Values estimated by a neural network for possibly hypothetical materials

Compound & Theory & Remark & Band offset VBM(Al$_{0.6875}$Ga$_{0.3125}$P$_{0.625}$Sb$_{0.375}$) − VBM(Hg$_{0.0625}$Cd$_{0.9375}$Se) [eV] \\
\hline
Al0.6875Ga0.3125P0.625Sb0.375/Hg0.0625Cd0.9375Se on InP(001) & ML-HSE06 + SOC & this method failed a lab check & 0.76 \\